{"compound": "1L α-In2Se3 (octahedral In down) on a HfN(100) electrode", "method": "ML-r2SCAN+rVV10", "rigid work of separation [J/m²]": 2.49}
{"compound": "monolayer BiOI on Ti3C2Cl2", "method": "ML-r2SCAN+rVV10", "rigid work of separation [J/m²]": 0.22}
{"compound": "1L WSi2N4 on an Ag(111) electrode", "method": "ML-r2SCAN+rVV10", "rigid work of separation [J/m²]": 0.45}
{"compound": "1L MoSSe (S side down) on a TiTe2 electrode", "method": "ML-r2SCAN+rVV10", "rigid work of separation [J/m²]": 0.28}